# Neural-network predictions for known or invented materials

compound, space group, theory, elastic tensor component C13 [GPa]
Ti3BN, Cmcm, ML-DFT-r2SCAN, 109
Sr3LaIn4, #123, ML-DFT-r2SCAN, 29